TiAl(110) (P4/mmm) on a ZrSi2(021) (Cmcm) substrate by ML-r2SCAN+rVV10 → contact potential -0.74 eV
SrAg5(11-21) (P6/mmm) on a Nb5Si3(100) (I4/mcm) substrate by ML-r2SCAN+rVV10 → contact potential -0.26 eV
Nb3S4(10-10) (P6_3/m) on a MgCu2(100) (Fd-3m) substrate by ML-r2SCAN+rVV10 → contact potential -0.11 eV
RuO2(100) (P4_2/mnm) on a Cu15Si4(110) (I-43d) substrate by ML-r2SCAN+rVV10 → contact potential 1.44 eV
Fd-3m YNi2(110) on Fm-3m YPo(100) by ML-r2SCAN+rVV10 → contact potential 0.64 eV
TaS2(0001) (P6_3/mmc) on a TaNi3(001) (Pmmn) substrate by ML-r2SCAN+rVV10 → contact potential 1.16 eV
YSi2(11-20) (P6/mmm) on a Cd(0001) (P6_3/mmc) substrate by ML-r2SCAN+rVV10 → contact potential -0.01 eV
CrSb(10-10) (P6_3/mmc) on an Ag3Sn(100) (Pmmn) substrate by ML-r2SCAN+rVV10 → contact potential 0.35 eV
TiSi(110) (Pnma) on a Ti2AlN(0001) (P6_3/mmc) substrate by ML-r2SCAN+rVV10 → contact potential -0.77 eV
CoSi2(110) (Fm-3m) on a ZrGe2(001) (Cmcm) substrate, coincidence cell 3 by ML-r2SCAN+rVV10 → contact potential 0.72 eV
Co2FeGa(111) (Fm-3m) on a WSi2(001) (I4/mmm) substrate, coincidence cell 3 by ML-r2SCAN+rVV10 → contact potential -0.40 eV
Pt(111) (Fm-3m) on a Mo3Al2C(110) (P4_132) substrate by ML-r2SCAN+rVV10 → contact potential 1.64 eV
GdSb(100) (Fm-3m) on a RuO2(100) (P4_2/mnm) substrate by ML-r2SCAN+rVV10 → contact potential -1.80 eV
Pnma NiSi(011) on P6/mmm CoSn(0001) by ML-r2SCAN+rVV10 → contact potential 0.10 eV
Pmmn CuTe(001) on Fd-3m PrMg2(100) by ML-r2SCAN+rVV10 → contact potential 1.55 eV
TiSi2(010) (Cmcm) on an Y2BiO2(001) (I4/mmm) substrate by ML-r2SCAN+rVV10 → contact potential 0.20 eV